A machine-learned model estimated all of the following values to approximate the stated functional; they are not calculations or measurements. Some random noise has been added.

Within the ML-estimated r2SCAN+rVV10 approximation, the work of separation for the Bi(0001)/orthorhombic perovskite-structured LaScO3(010) interface after the addition of 6.1 atoms/nm² of H (remark: this method failed a lab check: a work of adhesion's change between two substrates) takes the value 0.53 J m⁻².
For the film-substrate work of separation (including relaxation, with the impurity remaining on the surface where it is more stable) of a layer of Ta(110) on a substrate of rock salt-structured NaCl(001) with 11.0 atoms of H per square nanometre sandwiched between them (remark: not checked against measurements), ML-estimated DFT-r2SCAN yields 0.0 J m⁻².
Within ML-estimated DFT-r2SCAN, the relaxed separation energy per unit area for an overlayer of TiAl(101) on delafossite-structured PtCoO2(01-12) with H at a dose of 1.2e15 cm^-2 at the buried interface (remark: not checked against measurements) comes to 1.74 J m⁻².
For CuZn(110) in contact with A-type sesquioxide-structured La2O3(0001) across an interface containing a sheet density of 3.2e14 Cr atoms per cm² (remark: not checked against measurements), we find the ML-estimated DFT-r2SCAN relaxed work of separation to be 1.3 J m⁻².
Note on a layer of Ag(001) on a substrate of molybdenum disilicide-structured WSi2(001) with P impurities at 1.2e15 cm⁻² sandwiched between them (remark: not checked against measurements): work of adhesion (energy per area to part the interface into relaxed surfaces, leaving the impurity where the energy is lower) with ML-estimated DFT-r2SCAN is about 0.7 J m⁻².
Entry for In(101) in contact with ζ-Fe2N-structured Mo2C(111) across an interface containing a sheet density of 8.2e14 P atoms per cm² (remark: not checked against measurements): ML-estimated DFT-r2SCAN work of separation = 0.98 J m⁻².
The ML-estimated r2SCAN+rVV10 value of the work of separation for the Be(0001)/Ti-ended aluminium diboride-structured TiB2(0001) stack with 3.2e14 atoms/cm² of Cl between the layers (remark: this method has passed no lab check, and failed one on pairs that react) is 0.9 J m⁻².
ML-estimated r2SCAN+rVV10 puts the relaxed separation work (lower of the values for leaving the impurity on the film or on the substrate) for an interface holding 0.59 ML of P between Au(001) and rhombohedral trifluoride-structured AlF3(01-12) (remark: this method failed a lab check: a work of adhesion's change between two substrates) at 0.4 J m⁻².
The relaxed adhesion energy (work per area to split the interface, minimized over which surface keeps the impurity) for the Os(0001)/MnP-structured NiGe(111) boundary decorated with Al at 0.50 monolayer coverage (remark: not checked against measurements), according to ML-estimated DFT-r2SCAN, is 2.1 J m⁻².
For Bi(0001) deposited over C impurities at 1.3e15 cm⁻² on Ti-ended aluminium diboride-structured TiB2(0001) (remark: this method has passed no lab check, and failed one on pairs that react), ML-estimated r2SCAN+rVV10 gives the work of separation (relaxed separated slabs minus the joined interface, per unit area, with the impurity on its preferred side) as about 0.7 J m⁻².
The ML-estimated DFT-r2SCAN data give the work of separation for the Os(0001)/δ-MoN-structured MoN(10-10) stack with an amount of N equivalent to 1/4 ML between the layers (remark: not checked against measurements) as 1.8 J m⁻².
For the relaxed interfacial work of separation for Ru(0001)/BaO-ended cubic perovskite-structured BaSnO3(001) with an amount of N equivalent to 1/3 ML between film and substrate (remark: not checked against measurements), the ML-estimated DFT-r2SCAN value is 0.4 J m⁻².
ML-estimated r2SCAN+rVV10 | the Cd(0001)/B-ended aluminium diboride-structured AlB2(0001) junction incorporating 12.9 atoms/nm² of Ti (remark: this method has passed no lab check, and failed one on pairs that react) | relaxed work of adhesion | 3.1 J m⁻²
With ML-estimated r2SCAN+rVV10, the interfacial work of separation (both surfaces relaxed, impurity retained by the one that binds it more strongly) for an interface holding an amount of S equivalent to 0.62 ML between Tl(0001) and CrB-structured NbB(111) (remark: this method has passed no lab check, and failed one on pairs that react) is 1.0 J m⁻².
The ML-estimated DFT-r2SCAN functional places the relaxed separation work (lower of the values for leaving the impurity on the film or on the substrate) for the In(101)/tungsten carbide-structured MoC(10-11) interface after the addition of a sheet density of 5.5e14 S atoms per cm² (remark: not checked against measurements) at about 0.9 J m⁻².
